A fitted model's guesses for materials that may not exist (not calculations).

[ML-r2SCAN, quasi-harmonic to first order] Ba3Hf2O7 [No. 139]: direction-averaged linear expansion coefficient αL(300 K) computed with the r2SCAN functional = 8 ×10⁻⁶ K⁻¹